Neural-network predictions for possibly hypothetical materials:

With ML-DFT (r2SCAN), we obtain for La₂Y₃Fe₅Si₈Ge in Pmm2 a reflectance (dip in reflectance) of 42.9 %.
Calculations on Ba3Sn4 in Immm with ML-DFT (r2SCAN) yield a universal anisotropy index of 0.50.